Machine-learning estimates, not calculations

A Lu–C defect pair (Lu_B–C_N) in h-BN was studied in ML-HSE, where its complex binding energy (positive means attraction) for C_N^× + Lu_B^× ⇌ (C_N–Lu_B)^× equals 0.71 eV.
Within estimated HSE, a F–Pd defect pair (F_i–Pd_C) in 4H-SiC (space group P6_3mc) is found to have a complex binding energy (positive means attraction) for EF = Ev + Eg/2 of 1.16 eV.
Interstitial H next to interstitial Ni in β-Ga2O3 (space group C2/m) was studied in estimated HSE (remark: shallow levels aren't counted), where its (3+/2+) triple donor level above the valence band equals 2.14 eV.
A F–vacancy defect pair (F_i–V_O) in monoclinic ZrO2 was studied in ML-estimated HSE (remark: shallow levels aren't counted), where its (+/0) donor level above the valence band equals 4.18 eV.
Within estimated HSE, Te on O's site next to interstitial Fe in MgO (space group Fm-3m) (remark: shallow levels aren't counted) is found to have a (2+/+) double donor level above the valence band of 2.94 eV.
Within surrogate HSE, a C–Te defect pair (C_i–Te_S) in molybdenite (MoS2) (space group P6_3/mmc) is found to have a complex binding energy (positive means attraction) for neutral pair from neutral constituents of 0.21 eV.
A Zr–W defect pair (Zr_Al–W_Al) in α-Al2O3 was studied in surrogate HSE, where its complex binding energy (positive means attraction) for W_Al^••• + Zr_Al^• ⇌ (W_Al–Zr_Al)^•••• equals -1.2 eV.
Within ML-estimated HSE, Sb on Zr's site next to Sc on Hf's site in HfZrO4 (space group Pc) (an ordered alloy) is found to have a complex binding energy (positive means attraction) for neutral pair from neutral constituents of 3.82 eV.
Within ML-predicted r²SCAN, diffusion of the N_As-V_As complex in zinc-blende AlAs (q=-2) is found to have a migration barrier of 2.89 eV.
Within ML-estimated HSE, P on O's site next to W on Be's site in wurtzite BeO (space group P63mc) (remark: shallow levels aren't counted) is found to have a (3+/2+) triple donor level below the conduction band of 8.73 eV.
A P–Lu defect pair (P_O–Lu_Hf) in baddeleyite-type HfO2 was studied in ML-predicted HSE, where its complex binding energy (positive means attraction) for Lu_Hf′ + P_O^••• ⇌ (Lu_Hf–P_O)^•• equals 1.04 eV.
Within ML-estimated HSE, an As–Ag defect pair (As_Zn–Ag_Zn) in wurtzite ZnO (space group P6_3mc) (remark: shallow levels aren't counted) is found to have a (2+/+) double donor level above the valence band of 1.66 eV.
Within ML-predicted HSE, a Cl–Sb defect pair (Cl_i–Sb_Ge) in diamond-cubic Ge (space group Fd-3m) is found to have a complex binding energy (positive means attraction) for p-type limit, EF = Ev of -0.3 eV.
B_i migration in diamond-cubic C (q=-2) was studied in ML-HSE, where its migration barrier equals 2.73 eV.
Within ML-predicted r²SCAN, N_i migration in zinc-blende CdTe (q=0) is found to have a migration barrier of 0.81 eV.
Within ML-predicted HSE, an interstitial vanadium atom neighboring Si-site Li in low quartz (SiO2) is found to have a complex binding energy (positive means attraction) for Li_Si′ + vanadium_i^•• ⇌ (Li_Si–vanadium_i)^• of 4.9 eV.